Learned estimates of DFT results for real and hypothetical materials (not first-principles results):

With ML-r²SCAN, we obtain for MnAg$_3$Zn$_2$ [P4/mnc] an absorptive part of the interband relative permittivity at 0.75 eV of 47.
With ML-r²SCAN+rVV10, we obtain for ordered YSe$_{0.25}$Te$_{0.75}$ [Cmmm] a fraction of incident sunlight absorbed by an opaque specimen of 48 %.
With ML-r²SCAN, we obtain for Ba2(PO4)Cl [P1] a predicted E$_g$ (with SOC) of 5.4 eV.
Calculations on Y2Ni2B2C [C2/m] with ML-r²SCAN (remark: probably metallic, and in good metals electrons carry most of the heat) yield a minimum lattice contribution to the thermal conductivity of 1.3 W/mK.
Calculations on Cu$_3$Au$_2$Al$_2$ [C2/m] with ML-r²SCAN yield an absorptive part of the interband relative permittivity at 5 eV of 5.6.
Calculations on TaRh$_6$Sb [P4/mmm] with ML-r²SCAN yield a position of the lowest plasmon resonance of 18 eV.
With ML-r²SCAN+rVV10, we obtain for a CoSi(100)/Nb$_2$C(100) junction a ΔΦ (CoSi relative to Nb$_2$C) of 1.1 eV.
With ML-r²SCAN shifted to the HSE06 gap, we obtain for praseodymium metaborate [C2/c] a birefringence Δn at 589 nm of 0.07.
With ML-r²SCAN+rVV10, we obtain for Ni$_4$Be$_3$Sn [P4/mmm] a modulus of elasticity of 188 GPa.
With ML-r²SCAN, we obtain for Y$_5$ZnSi$_3$ [P$\bar{6}$2m] a ρ$_{calc}$ of 4.6 g/cm^3.
Calculations on Ba2Ta3GeSn4 [P-4m2] with ML-r²SCAN yield a bulk modulus of 74 GPa.
With ML-r²SCAN, we obtain for La$_2$Zr$_2$Mo$_3$ [C2/m] a DOS at E$_F$ of 0.9 per eV per atom.